# Surrogate-model predictions for known or invented materials (not first-principles results)

La2ScWO3N3 (P2_1)
functional: ML-HSE06, on the structure from r2SCAN
ε_∞ (HSE06): 6.19

BN(110) (F-43m)/PbBi2S4(001) (Pnma) heterostructure
functional: ML-r2SCAN+rVV10 with HSE06 band edges
valence band step from PbBi2S4 to BN: -1.19 eV

amorphous Sb12As6Se82
functional: ML-r2SCAN+rVV10
remark: a learned potential made the glass
E: 14.2 GPa

Be8Co3Ni12B16 (C2/m)
functional: ML-r2SCAN
unscreened plasma frequency: 2.46 eV

a-HfO2 with a Pd3Cr overlayer
functional: ML-r2SCAN
remark: a learned potential made the glass
rigid work of separation: 1.64 J m-2

HfS2 monolayer in contact with Cu(110)
functional: ML-r2SCAN+rVV10
unrelaxed W_sep: 1.13 J m-2

Si32Sb25Se25S18 glass (at.%)
functional: ML-r2SCAN with HSE06's shift
remark: a learned potential made the glass; this method failed a lab check
estimated Tauc gap: 1.16 eV

Zn2SiO4 (I-42d), substitutional N on the Si site
functional: an ML model of the study of a defect (r2SCAN, against HSE06's band edges)
remark: further charges may be stable
formation energy of the defect with the Fermi level at mid-gap, under growth conditions that favour it: 6.59 eV

NiTiMoO6 (Pna2_1)
functional: ML-r2SCAN+U
remark: without LO-TO splitting
top zone-centre optical mode: 885 cm⁻¹

double perovskite Sr2LuNbO6
functional: ML-HSE06
estimated bandgap energy: 4.82 eV

CuNi46Ge12Rh3Se16 (C2/m)
functional: ML-r2SCAN+rVV10
unscreened plasma frequency: 1.94 eV

InAlN (6.25% In)/AlGaN (56.25% Al) heterostructure (substrate: AlN(0001))
functional: ML-HSE06 + SOC
remark: this method failed a lab check
conduction band step from In0.0625Al0.9375N to Al0.5625Ga0.4375N: -0.27 eV